Estimated by a model fitted to DFT

[ML-predicted HSE] CuAu-I ordered In0.5Ga0.5As in P-4m2, complex of selenium at the arsenic position and the vanadium interstitial, atomically ordered alloy: pairing energy (> 0 is attractive) for Se_As[+1] + vanadium_i[+1] → (Se_As–vanadium_i)[+2] = -0.19 eV
[ML-HSE] 4H-silicon carbide, beryllium-tin pair (Be_Si–Sn_Si): pairing energy (> 0 is attractive) for Be_Si[0] + Sn_Si[0] → (Be_Si–Sn_Si)[0] = 0.22 eV
[ML-estimated HSE] α-alumina, vacancy-sodium pair (V_O–Na_i): pairing energy (> 0 is attractive) for V_O[0] + Na_i[-1] → (V_O–Na_i)[-1] = 2.51 eV
[ML-predicted HSE] monoclinic hafnium oxide in P2_1/c, nitrogen-scandium pair (N_O–Sc_Hf): pairing energy (> 0 is attractive) for N_O[+2] + Sc_Hf[-1] → (N_O–Sc_Hf)[+1] = 0.81 eV
[ML-predicted HSE] ceria (CeO2) in Fm-3m, As on Ce's site next to a vacancy of O: pairing energy (> 0 is attractive) for As_Ce[-1] + V_O[+2] → (As_Ce–V_O)[+1] = 1.02 eV
[estimated HSE] A-lanthanum oxide, tantalum-nitrogen pair (Ta_La–N_i): pairing energy (> 0 is attractive) for Ta_La[+1] + N_i[-1] → (Ta_La–N_i)[0] = 0.95 eV
[surrogate HSE] monoclinic ordered Hf0.5Zr0.5O2 in Pc, sulfur-zinc pair (S_O–Zn_Zr), atomically ordered alloy: pairing energy (> 0 is attractive) for Fermi level in the middle of the gap = 1.08 eV
[ML-HSE] monoclinic InGaZnO4 (IGZO) in P2/m, sodium-strontium pair (Na_Zn–Sr_Zn), atomically ordered alloy: pairing energy (> 0 is attractive) for Na_Zn[0] + Sr_Zn[+1] → (Na_Zn–Sr_Zn)[+1] = 0.39 eV
[ML-estimated HSE] alpha-quartz SiO2 in P3221, C on Si's site next to Na on Si's site: pairing energy (> 0 is attractive) for neutral defects = 1.89 eV
[ML-predicted HSE] argutite (germanium dioxide), fluorine-tin pair (F_O–Sn_Ge): pairing energy (> 0 is attractive) for F_O[+1] + Sn_Ge[0] → (F_O–Sn_Ge)[+1] = -0.04 eV
[ML-estimated HSE] monoclinic gallium oxide, molybdenum-hydrogen pair (Mo_Ga–H_i): pairing energy (> 0 is attractive) for Mo_Ga[+3] + H_i[+1] → (Mo_Ga–H_i)[+4] = -0.99 eV
[ML-HSE] wurtzite GaN in P63mc, vacancy of N next to interstitial Ga: pairing energy (> 0 is attractive) for Fermi level at the conduction band minimum = 3.41 eV
[ML-HSE] zinc-blende ZnSe in F-43m, arsenic-tin pair (As_Zn–Sn_Zn): pairing energy (> 0 is attractive) for neutral defects = 0.48 eV
[ML-estimated HSE] zinc-blende gallium arsenide in F-43m, arsenic-hafnium pair (As_Ga–Hf_Ga): pairing energy (> 0 is attractive) for As_Ga[0] + Hf_Ga[+1] → (As_Ga–Hf_Ga)[+1] = 0.23 eV
[ML-estimated HSE] wurtzite AlN in P63mc, Mg on Al's site next to interstitial K: pairing energy (> 0 is attractive) for neutral defects = 5.72 eV
[ML-HSE] h-boron nitride, calcium-calcium pair (Ca_B–Ca_B): pairing energy (> 0 is attractive) for Ca_B[+1] + Ca_B[+1] → (Ca_B–Ca_B)[+2] = 1.71 eV